Predictions of a model fitted to DFT:

Zn10Ni5Fe4 (I4/m), neutral missing Fe atom, Fe-rich / ML-DFT (PBEsol) / defect formation energy 0.76 eV
Mo2Zr4Se3N3 (C2/c), neutral missing N atom, N-rich / ML-r2SCAN meta-GGA / defect formation energy 2.88 eV